- monoclinic CsLiTiSe3 in C2/c: ML-r2SCAN + SOC k-linear conduction-band spin-splitting coefficient 0.000 eV Å
- triclinic B32H30Fe2N4O2 in P-1: ML-r2SCAN+rVV10 shifted to the HSE06 gap ideal solar cell efficiency for a 0.5 μm thick absorber with direct absorption only 1 %
- GaAl2VS6 in R3: ML-r2SCAN+U Debye characteristic temperature 431 K
- trigonal Sr5Pt2O9 in P321: ML-r2SCAN width of the widest forbidden frequency range between phonon bands 35 1/cm